## P-42<sub>1</sub>c tetrapalladium sulfide (001)/I4/mmm Ba<sub>2</sub>ZrO<sub>4</sub> (110)
ML-r²SCAN+rVV10 with HSE06 band edges results
remark: this method failed a lab check
E<sub>c</sub> − E<sub>F</sub> at the interface: 2.0 eV